trigonal WCsSbO₆ (space group #149)
functional: ML-r²SCAN+U
remark: without LO-TO splitting
highest phonon wavenumber at q = 0 (without LO–TO splitting): 789 1/cm

cubic Rb₂O(110)/2H delafossite AgAlO₂(101̄0) heterojunction
functional: ML-r²SCAN+rVV10 with HSE06 band edges
valence band offset of Rb₂O with respect to AgAlO₂: 1.64 eV

tetragonal lead tin oxide (PbSn₃O₈) (space group #113), (302) surface, from the bulk band edges
functional: ML-HSE06
ionization potential: 8.64 eV

orthorhombic sodium strontium vanadium oxide (NaSrVO₄) (space group #62)
functional: ML-HSE06
estimated bandgap: 5.49 eV

LaMgPd2P2 (space group P-3m1), (01-12) surface
functional: ML-r2SCAN
work function: 3.90 eV

cubic Y₃Al₅O₁₂(110)/rhombohedral NaInSe₂(112̄0) heterojunction
functional: ML-r²SCAN+rVV10 with HSE06 band edges
valence band offset of Y₃Al₅O₁₂ with respect to NaInSe₂: -1.99 eV

monoclinic Nd₃Si₂S₈F (space group #15)
functional: ML-r2SCAN
remark: without LO-TO splitting
highest phonon wavenumber at q = 0 (without LO–TO splitting): 615 1/cm

orthorhombic thulium manganese germanide (TmMnGe) (space group #62)
functional: ML-r2SCAN
heat of formation: -0.70 eV atom⁻¹

orthorhombic yttrium cobalt gallium carbide (YCo₂GaC) (space group #63), (021) surface
functional: ML-r2SCAN
specific surface energy: 1.96 J/m²

V3Pt on 6H-SiC(0001)
functional: ML-r²SCAN with HSE06 band edges
remark: this method failed a lab check
electron injection barrier: 0.82 eV

PrFe3(BO3)4 (space group R32)
functional: ML-r²SCAN+U
remark: 4f levels left out
estimated bandgap: 2.65 eV

orthorhombic zinc tin nitride (Zn₂SnN₃) (space group #36), (100) surface
functional: an ML model of the study of adsorption in HSE06+D4 (starting from r²SCAN's structures)
ΔE_ads(CO) at the HSE06-D4 level: -1.19 eV

triclinic cerium thorium oxide (CeTh₄O₁₀) (space group #1), (110) surface
functional: ML-r2SCAN
ionization potential: 5.56 eV

film of trigonal GaAsO₄(0001) on high-temperature BaGeO₃(001)
functional: ML-r²SCAN+rVV10
remark: this method failed a lab check
work of separation: 1.32 J/m²

monoclinic lanthanum niobium oxide (LaNb₃O₉) (space group #12)
functional: ML-r2SCAN
heat of formation: -3.13 eV atom⁻¹

orthorhombic AuAgNi₂Ca₂O₆ (space group #62)
functional: ML-r2SCAN
heat of formation: -1.56 eV atom⁻¹

V6O (space group P-31m)
functional: ML-r2SCAN
remark: without LO-TO splitting
highest phonon wavenumber at q = 0 (without LO–TO splitting): 587 1/cm

hexagonal zinc nickel oxide (ZnNi₃O₄) (space group #194)
functional: ML-r²SCAN+U and HSE06
optical dielectric constant: 4.87

orthorhombic hafnium titanium silicide (HfTi₇Si₅) (space group #51)
functional: ML-r2SCAN
bulk modulus K: 148 GPa

Nb₃Ru/amorphous HfO₂ interface
functional: ML-r2SCAN
remark: a learned potential made the glass; this method failed a lab check
effective workfunction Φ_eff: 3.79 eV

orthorhombic TcBTeO₈ (space group #20)
functional: ML-HSE06 with spin-orbit coupling where it matters, averaged at 300 K, over all directions
direction-averaged hole mass from HSE06: 5.0 m_e

Ca2Sn3O8 (space group C2/m), (100) surface
functional: ML-r2SCAN
ionization potential: 4.44 eV

rhombohedral RhTlGeSeS₃ (space group #148), antisite selenium on the sulfur sublattice (Se_{S}), in the growth that favours it most
functional: ML-r²SCAN with HSE06 band edges
remark: further charges may be stable
defect formation energy at mid-gap: 0.00 eV

orthorhombic rubidium thallium platinum bromide (Rb₄Tl₂Pt₃Br₁₂) (space group #62)
functional: ML-HSE06
optical dielectric constant: 3.83